Estimated by a model fitted to DFT

At the ML-predicted r²SCAN+rVV10 level, the antiperovskite Ti$_3$InN(110)/monoclinic TiO(201) interface shows a W$_{sep}$ of 3.1 J/m2.
According to ML-predicted r²SCAN+rVV10, Cmcm LaRh(010) on Pnma CaSnO3(010) (remark: this method failed a lab check: work of separation) has a W$_{sep}$ of 3.2 J/m2.
According to ML-predicted r²SCAN+rVV10, the NaCl-type HoS(100)/hexagonal ZrNi$_3$(0001) interface has a W$_{sep}$ of 2.1 J/m2.
At the ML-predicted r²SCAN+rVV10 level, Pm-3m NdZn(110) on P4/mmm CuAu(110) shows a W$_{sep}$ of 2.8 J/m2.
At the ML-predicted r²SCAN+rVV10 level, the B2 ErMg(100)/C15 YRh$_2$(100) interface shows a W$_{sep}$ of 3.7 J/m2.
According to ML-predicted r²SCAN+rVV10, Mo(110) on InTaO4(−111) (wolframite structure) (remark: this method failed a lab check: a work of adhesion's change between two substrates) has a W$_{sep}$ of 2 J/m2.
At the ML-predicted r²SCAN+rVV10 level, Pnma BaCu2Se2(001) on Pcca BiGaO3(010) shows a W$_{sep}$ of 0.6 J/m2.
According to ML-predicted r²SCAN+rVV10, the perovskite CaSnO$_3$(100)/orthorhombic perovskite NaMgF$_3$(001) interface has a W$_{sep}$ of 2.1 J/m2.
At the ML-predicted r²SCAN+rVV10 level, Fm-3m NdTe(100) on I4/mmm In(110) shows a W$_{sep}$ of 1 J/m2.
At the ML-predicted r²SCAN+rVV10 level, the CsCl-type NdZn(100)/tetragonal SrGa$_4$(103) interface shows a W$_{sep}$ of 1.9 J/m2.
According to ML-predicted r²SCAN+rVV10, the monoclinic SrNb$_2$O$_6$(010)/tetragonal Ga$_2$AsP(100) [zincblende (110)] interface has a W$_{sep}$ of 0.6 J/m2.
According to ML-predicted r²SCAN+rVV10, P42/mnm NiF2(101) on I4/mmm Ca4As2O(101) has a W$_{sep}$ of 1.2 J/m2.